# Neural-network predictions for possibly hypothetical materials (not simulated directly)

[ML-r2SCAN+rVV10] orthorhombic SmPtGeBr7 (001) surface [Cmcm] (remark: 4f levels left out): ionization potential = 6.5 eV
[ML-r2SCAN+rVV10] orthorhombic ordered BaSe0.8S0.2 (114) surface [Immm]: ionization potential = 4.5 eV